compound	space group	method	room-temperature resistivity [uOhm cm]
Cu$_7$InAl$_{16}$	Fm$\bar{3}$m, no. 225	ML-r2SCAN meta-GGA	6